Crystal; Space group; System; Method; Remark; Result
Re₂Fe₆Ga₃Zn; No. 44; -; ML-r²SCAN; -; plasma frequency ωp 2.36 eV
amorphous Sc64Si36 oxynitride with 16% N; -; -; ML-r²SCAN; a learned potential made the glass; energy of formation (E_form) -3.05 eV/atom
crystalline Ni₃Pt electrode on a-HfSiO₄; -; -; ML-r²SCAN; a learned potential made the glass; unrelaxed work of adhesion 0.87 J/m^2
Hf₃Al electrode on a-HfO₂; -; -; ML-r²SCAN; "a learned potential made the glass; this method failed a lab check"; metal gate effective work function 3.50 eV
PbCu₂K₂I₂Cl₄; No. 55; -; ML-r2SCAN+rVV10; -; hole mass 3.3 m₀
ML WSe₂ contacted by Ga(010); -; -; ML-r2SCAN+rVV10 with HSE06 band edges; this method failed a lab check; electron injection barrier 0.83 eV
Hg₂Ge₂AsP₃; No. 5; substitutional C impurity at the P site (C_P), in the growth regime where the defect forms most readily; ML-r2SCAN with HSE06 band edges; further charges may be stable; defect formation energy at mid-gap 2.65 eV
ZnAg₂F₆; No. 14; -; ML-PBEsol+U; -; optical permittivity ε_opt 3.67